Neural-network predictions for known or invented materials (not calculations):

Calculations on Cs2CoScS4 (space group Fddd) with ML-hybrid DFT (HSE06) yield a predicted E_gap of 1.66 eV.